a-Mg<sub>0.7</sub>La<sub>0.3</sub>O<sub>1.15</sub>
functional: ML-r2SCAN+rVV10
remark: a learned potential made the glass
density: 4.39 g/cm³

amorphous B54Y20Si15La11 oxide
functional: ML-r2SCAN+rVV10
remark: a learned potential made the glass
density: 3.54 g/cm³

a-Zn<sub>0.63</sub>K<sub>0.27</sub>Sn<sub>0.1</sub>O<sub>0.965</sub>
functional: ML-r2SCAN+rVV10
remark: a learned potential made the glass
density: 4.86 g/cm³

amorphous In51Si25Sn24 oxide
functional: ML-r2SCAN+rVV10
remark: a learned potential made the glass
density: 5.70 g/cm³

a-Li<sub>11</sub>Sb<sub>10</sub>Te<sub>79</sub>
functional: ML-r2SCAN+rVV10
remark: a learned potential made the glass
density: 5.65 g/cm³

a-B<sub>0.37</sub>Si<sub>0.37</sub>Li<sub>0.26</sub>O<sub>1.425</sub>
functional: ML-r2SCAN+rVV10
remark: a learned potential made the glass
density: 2.17 g/cm³

amorphous Ti44W56
functional: ML-r2SCAN
remark: a learned potential made the glass
density: 12.56 g/cm³

a-AlSiO<sub>x</sub>N<sub>y</sub> (Al:Si = 76:24, O:N = 46:54)
functional: ML-r2SCAN+rVV10
remark: a learned potential made the glass
density: 3.07 g/cm³

a-Zn<sub>0.38</sub>Te<sub>0.33</sub>Sn<sub>0.16</sub>Ga<sub>0.13</sub>O<sub>1.555</sub>
functional: ML-r2SCAN+rVV10
remark: a learned potential made the glass
density: 5.68 g/cm³

amorphous Si85P12Ca3 oxide
functional: ML-r2SCAN+rVV10
remark: a learned potential made the glass
density: 2.27 g/cm³

a-La<sub>0.45</sub>W<sub>0.42</sub>Al<sub>0.13</sub>O<sub>2.13</sub>
functional: ML-r2SCAN+rVV10
remark: a learned potential made the glass
density: 6.09 g/cm³

amorphous Ga46Zn38Ni16 oxide
functional: ML-r2SCAN+rVV10
remark: a learned potential made the glass
density: 5.32 g/cm³

a-Ga<sub>0.34</sub>In<sub>0.33</sub>Sn<sub>0.33</sub>O<sub>1.665</sub>
functional: ML-r2SCAN+rVV10
remark: a learned potential made the glass
density: 6.33 g/cm³

amorphous B89Ba8Al3 oxide
functional: ML-r2SCAN+rVV10
remark: a learned potential made the glass
density: 2.45 g/cm³

amorphous W46Si34B20 oxide
functional: ML-r2SCAN+rVV10
remark: a learned potential made the glass
density: 3.98 g/cm³

a-B<sub>0.84</sub>Ta<sub>0.12</sub>La<sub>0.04</sub>O<sub>1.62</sub>
functional: ML-r2SCAN+rVV10
remark: a learned potential made the glass
density: 3.12 g/cm³

a-Sn<sub>0.73</sub>Hf<sub>0.18</sub>Zr<sub>0.09</sub>O<sub>2</sub>
functional: ML-r2SCAN+rVV10
remark: a learned potential made the glass
density: 6.97 g/cm³

a-ZrAlYO<sub>x</sub>N<sub>y</sub> (Zr:Al:Y = 46:32:22, O:N = 68:32)
functional: ML-r2SCAN+rVV10
remark: a learned potential made the glass
density: 4.80 g/cm³

amorphous Al72Ba20Si8 oxide
functional: ML-r2SCAN+rVV10
remark: a learned potential made the glass
density: 3.56 g/cm³

a-As<sub>17</sub>Se<sub>31</sub>Ta<sub>24</sub>Te<sub>28</sub>
functional: ML-r2SCAN+rVV10
remark: a learned potential made the glass
density: 6.64 g/cm³

amorphous Si35Ta19Te46
functional: ML-r2SCAN+rVV10
remark: a learned potential made the glass
density: 5.80 g/cm³

Hf<sub>60</sub>La<sub>13</sub>Mg<sub>27</sub> metallic glass
functional: ML-r2SCAN
remark: a learned potential made the glass
density: 9.49 g/cm³

amorphous As81W19 oxide
functional: ML-r2SCAN+rVV10
remark: a learned potential made the glass
density: 4.57 g/cm³

a-La<sub>0.56</sub>Sr<sub>0.44</sub>O<sub>1.28</sub>
functional: ML-r2SCAN+rVV10
remark: a learned potential made the glass
density: 5.35 g/cm³